To the reader: each result here is what a machine-learned model estimates the named functional would give, not a calculation or measurement. Some random noise has been added.

ML-predicted DFT (r2SCAN) predicts the work of separation for IrO₂(110) (rutile structure) coated with Cu₃Au(111), with an amount of Ti equivalent to 0.15 ML at the boundary (remark: not checked against measurements) to be about 1.4 J/m2.
At the ML-predicted r2SCAN+rVV10 level, the relaxed film-substrate work of separation for Au(001) on CaWO₄(001) (scheelite structure) with 1.00 ML of Al trapped beneath the film (remark: this method failed a lab check: a work of adhesion's change between two substrates) is 0.80 J/m2.
Density functional theory with ML-predicted DFT (r2SCAN) puts the relaxed film-substrate work of separation for an interface holding 13.1 atoms of C per square nanometre between In(101) and Al-terminated Ti₂AlN(0001) (211 MAX structure) (remark: not checked against measurements) at 0.4 J/m2.
For an overlayer of Cr(110) on Ta₂C(011̄2) (anti-CdI2 structure) with 5.9 H atoms per square nanometre at the buried interface (remark: not checked against measurements), the relaxed adhesion energy (work per area to split the interface, minimized over which surface keeps the impurity) at the ML-predicted DFT (r2SCAN) level of theory is 3.5 J/m2.
ML-predicted r2SCAN+rVV10 | the RuAl(110)/YB₂(101̄1) (aluminium diboride structure) stack with P at 13.7 atoms per nm² between the layers (remark: this method has passed no lab check, and failed one on pairs that react) | relaxed separation work (lower of the values for leaving the impurity on the film or on the substrate) | 2.53 J/m2
Applied to Rh(111) on La₂SiO₅(100) (X1 oxyorthosilicate structure) with 9.5e14 Cl atoms per square centimetre between them (remark: not checked against measurements), ML-predicted DFT (r2SCAN) gives the interfacial work of separation as about 0.56 J/m2.
Next is Os(0001) on MoN(101̄0) (δ-MoN structure) with 7.0 atoms of O per square nanometre between them (remark: this method has passed no lab check, and failed one on pairs that react), where ML-predicted r2SCAN+rVV10 puts the impurity-modified work of separation at 1.34 J/m2.
For a layer of Ta(110) on a substrate of ZrO₂(001) (tetragonal zirconia structure) with a sheet density of 7.7e14 Zr atoms per cm² sandwiched between them (remark: this method failed a lab check: a work of adhesion's change between two substrates), ML-predicted r2SCAN+rVV10 gives the relaxed work of separation as 2.83 J/m2.
If ML-predicted DFT (r2SCAN) is used for the interface between W(110) and ZrN(001) (rock salt structure) containing H at a coverage of 1/4 ML (remark: not checked against measurements), the resulting film-substrate work of separation (including relaxation, with the impurity remaining on the surface where it is more stable) is about 2.0 J/m2.
The ML-predicted DFT (r2SCAN) value of the relaxed interfacial work of separation for Ni(001) on RuO₂(110) (rutile structure) with C impurities at 8.9e14 cm⁻² where the two meet (remark: not checked against measurements) is 1.4 J/m2.
We report the ML-predicted DFT (r2SCAN) work of separation for the Sn(100)/Ga-terminated Ti₂GaC(0001) (211 MAX structure) interface after the addition of 1/3 ML of S (remark: not checked against measurements) as about 0.5 J/m2.
